# Properties predicted by machine learning for real and hypothetical materials (not simulated directly)

With ML-r2SCAN with hybrid band edges, we obtain for the a-BaSrO2/GaN heterojunction (remark: a learned potential made the glass; this method failed a lab check) a conduction-band edge of BaSrO2 above that of GaN of 0.78 eV.
Calculations on the (112) surface of Sr2CuOsO6 [I4/m, no. 87] with ML-r²SCAN yield a γ_surf of 0.85 J/m2.
With ML-r²SCAN, we obtain for YV2SnGe [I-4m2, no. 119] a shear modulus G of 45.7 GPa.
With ML-r2SCAN+rVV10, we obtain for Si0.64C0.19H0.17 glass (2.187 g/cm3) (remark: a learned potential made the glass) an energy of formation from the elements of 0.22 eV atom⁻¹.
With ML-r2SCAN+rVV10, we obtain for the (110) surface of CsAgIn4 [P4/nmm] a work function Φ of 3.25 eV.
Calculations on BaTiSeS2 [P4/mmm, no. 123] with ML-r²SCAN yield a predicted energy band gap of 0.00 eV.
Calculations on Na5LiB6O12 [C2, no. 5] with ML-evGW0 yield a predicted energy band gap of 8.48 eV.
Calculations on HfO2-WO3 glass (39 mol% WO3, balance HfO2) with ML-r2SCAN+rVV10 (remark: a learned potential made the glass) yield a mass density of 7.48 g/cm3.